# A fitted model's guesses for materials that may not exist (not calculations)

| Formula | Theory | Remark | Work of separation (WoS) [J m⁻²] |
|---|---|---|---|
| FePt(001)/WC(10-10) junction | ML-r2SCAN+rVV10 | this method failed a lab check | 5.2 |